- Na2LiGaH2O4 in Ibam: ML-GW (G₀W₀@r²SCAN) predicted VBM–CBM gap 6.71 eV
- Cs2BaUSe4 in P2/m, (111)-oriented surface, from the bulk band edges: ML-DFT-HSE06 ionization potential 4.22 eV
- BiGaO3/LaGa0.25Sc0.75O3 interface, (001) orientation, at the in-plane lattice constant of SrTiO3: an ML model of a dielectric-dependent hybrid + SOC (remark: this method failed a lab check) CBO (LaGa0.25Sc0.75O3 − BiGaO3) 2.32 eV
- a-Se-S-Ti (33 at.% S and 15 at.% Ti, balance Se): ML-r²SCAN with HSE06's shift (remark: a learned potential made the glass; this method failed a lab check) predicted optical band gap (Tauc) 1.46 eV
- β-(Al0.75In0.25)2O3/β-Al0.75In0.25GaO3 interface, (001) orientation, at the in-plane lattice constant of β-AlGaO3: an ML model of a dielectric-dependent hybrid + SOC (remark: this method failed a lab check) VBO (β-Al1.5In0.5O3 − β-Al0.75In0.25GaO3) -0.19 eV
- ordered Ba0.5Ca0.5As in P2_1/c, (001)-oriented surface: ML-DFT-r2SCAN E_surf 0.60 J m-2
- Ra3GaN3 in Cmce: ML-r²SCANh predicted VBM–CBM gap 1.35 eV
- Li2MnNpS4 in P2/m, Mn on S's site: ML-r²SCAN+rVV10 with HSE06 band edges (remark: further charges may be stable) (0/-1) level relative to the valence band maximum 1.59 eV
- a-(Hf0.68Zr0.23Si0.09)O2: ML-r²SCAN with HSE06's shift (remark: a learned potential made the glass; this method failed a lab check) predicted optical band gap (Tauc) 5.37 eV
- Al (100)/LaZn5 (0001), coincidence cell 2: ML-r²SCAN+rVV10 (remark: this method failed a lab check) separation work 2.47 J m-2
- SnO2 (110) covered by Mg (0001): ML-r²SCAN+rVV10 with HSE06 band edges φBn -0.63 eV
- amorphous Se42Al41Y17 oxide: ML-DFT-HSE06 (remark: a learned potential made the glass) predicted band gap including tail states 4.72 eV
- CaCd4F10 in I4/mmm: ML-DFT-r2SCAN mh 4.0 m_e
- a-Se-Te-As-Sb (27 at.% Te, 20 at.% As and 3 at.% Sb, balance Se): an ML model of a learned potential ρ 4.80 g/cc
- FeSn4 in I4/m, (110)-oriented surface: ML-DFT-r2SCAN E_surf 0.48 J m-2
- HfIrSi in F-43m, (111) surface: ML-RPBE RPBE ΔE_ads(*O) -1.65 eV
- Ni (111)/SrTiO3 (110): ML-r²SCAN+rVV10 (remark: this method failed a lab check) separation work 1.40 J m-2
- a-Zr-Y-Ti-O (cation ratio Zr:Y:Ti = 45:36:19): ML-r²SCAN+rVV10 (remark: a learned potential made the glass) Young's modulus 128 GPa
- KNa2BO3 in Pmmn, mercury-on-boron substitution: ML-r²SCAN with HSE06 band edges (remark: further charges may be stable) (0/-1) level relative to the valence band maximum 2.76 eV
- Y2MoO6 (100)/AgInTe2 (001): ML-r²SCAN+rVV10 (remark: this method failed a lab check) separation work 0.63 J m-2
- Nb3Cu2Bi2 in I4/mmm: ML-DFT-r2SCAN plasma energy 4.21 eV
- MgAl2TeS3 in P1, at 300 K: ML-r²SCAN+rVV10 lattice contribution to thermal conductivity in the isotopically pure limit 8.2 W/(m K)
- Sr(BrO3)2 in P2_1: ML-DFT-r2SCAN (remark: without LO-TO splitting) highest Γ-point phonon frequency 851 cm-1
- a-Te-Al-As-Sb (21 at.% Al, 17 at.% As and 6 at.% Sb, balance Te): an ML model of a learned potential ρ 5.01 g/cc